{"formula": "Ba3RaTe2O2", "sg": "P4/nmm", "xc": "ML-HSEsol, of the electrons alone, at long wavelengths", "refractive index": 2.18}
{"formula": "SiB2O6", "sg": "Cmce", "xc": "ML-HSE06", "refractive index": 1.514}
{"formula": "Li2SnSe3", "sg": "Cc", "xc": "ML-HSE06", "refractive index": 2.25}
{"formula": "monoclinic Li5ErO4", "sg": "P2/c, No. 13", "xc": "ML-HSE06", "refractive index": 1.75}
{"formula": "Sc2Sn2O5", "sg": "P-1", "xc": "ML-HSE06", "refractive index": 2.28}
{"formula": "tetragonal Ra5Sr4Ca9Zr12O42", "sg": "P4/mmm, No. 123", "xc": "ML-r2SCANh, of the electrons alone, at long wavelengths", "refractive index": 1.99}
{"formula": "orthorhombic Bi2Se2S", "sg": "Pnma, No. 62", "xc": "ML-r2SCAN and r2SCAN+rVV10", "refractive index": 3.77}
{"formula": "orthorhombic CrO3", "sg": "Ama2, No. 40", "xc": "ML-r2SCAN, of the electrons alone, at long wavelengths", "refractive index": 1.97}
{"formula": "orthorhombic SrAlI5", "sg": "Pbcm, No. 57", "xc": "ML-r²SCAN", "refractive index": 1.94}
{"formula": "rhombohedral La3TiO6", "sg": "R-3, No. 148", "xc": "ML-HSE06", "refractive index": 2.02}
{"formula": "tetragonal Ca3Mg2O4I2", "sg": "I4/mmm, No. 139", "xc": "ML-HSE06", "refractive index": 1.92}
{"formula": "triclinic GdBO3", "sg": "P-1, No. 2", "xc": "ML-PBE0, of the electrons alone, at long wavelengths", "refractive index": 1.81}
{"formula": "monoclinic Si(SeO3)2", "sg": "P21/c, No. 14", "xc": "ML-HSE06", "refractive index": 1.77}
{"formula": "VIn3As6O21", "sg": "Pn-3", "xc": "ML-r²SCAN", "refractive index": 1.80}
{"formula": "Mg2(BO3)F", "sg": "Pnma", "xc": "ML-PBEsol, of the electrons alone, at long wavelengths", "refractive index": 1.633}
{"formula": "tetragonal Mn2Te2Cl3OF3", "sg": "I-4, No. 82", "xc": "ML-r²SCAN", "refractive index": 1.99}